# Estimates from a network trained on simulations for known or invented materials

At the ML-r²SCAN+D4 level, a neutral Se-site vacancy (VSe) in CsSbSe (R-3m) (selenium-rich environment) shows a formation energy of 1.92 eV.
According to ML-r2SCAN, a neutral Fe-site vacancy (VFe) in FeNi (Pmma) (iron-rich environment) has a formation energy of 1.72 eV.
At the ML-r²SCAN+rVV10 with HSE06 band edges level, 1L MoSe2 contacted by Mg(0001) (remark: this method failed a lab check) shows an n-SBH of 0.54 eV.
According to ML-r²SCAN with HSE06's shift, amorphous Si0.78Zr0.22ON0.667 (remark: a learned potential made the glass; this method failed a lab check) has a predicted Tauc gap of 3.89 eV.
At the ML-r2SCAN level, Mo6LiSe8 (R3m) shows a predicted band-gap energy of 0.00 eV.
At the ML-r2SCAN level, AmLiBa3F13 (R-3m) shows a shear modulus μ of 21.9 GPa.
According to ML-RPBE, a (110) slab of Mo2Zr (Fd-3m) has an adsorption energy of atomic hydrogen at the GGA-RPBE level of -0.80 eV.
According to ML-r²SCAN and HSE06, CuZn3Sm6La2Sr4O20 (P1) has an electronic dielectric constant of 3.95.
At the ML-r2SCAN level, Mo3W2V2 (C2/m) shows a shear modulus μ of 114 GPa.
According to ML-r²SCAN+U and HSE06, Cs3YB2O6 (P-3m1) has a static relative permittivity of 9.0.
According to ML-r²SCAN+rVV10 with HSE06 band edges, Ba3P2O8(0001) grown on AgI(110), lattice match 2 has a valence band offset ΔEv (positive if lower in AgI) of 0.32 eV.
At the ML-r²SCAN+rVV10 level, amorphous As64Ge16Te20 (remark: a learned potential made the glass) shows a ΔEf of 0.11 eV atom⁻¹.
At the ML model of the study of a defect (r²SCAN, against HSE06's band edges) level, a K substitutional on Sr (KSr) in strontium peroxide (SrO2) (I4/mmm) (remark: further charges may be stable) shows a defect formation energy (DFE) with EF at the center of the band gap, under defect-favoring growth conditions of -0.68 eV.
According to ML-r2SCAN, Al5RhSc (P3) has a Drude plasma energy ħΩ_p of 3.90 eV.
At the ML-HSE06 + spin-orbit coupling level, the Ga0.6875Al0.3125As/Hg0.5625Zn0.4375S0.9375Te0.0625 heterojunction, (001) orientation, at the in-plane lattice constant of GaAs (remark: this method failed a lab check) shows a valence band offset ΔEv (positive if lower in Hg0.5625Zn0.4375S0.9375Te0.0625) of 0.57 eV.
At the ML-r²SCAN with HSE06's shift level, amorphous 69.5Ta2O5–30.5BaO (mol%) (remark: a learned potential made the glass; this method failed a lab check) shows a predicted Tauc gap of 4.75 eV.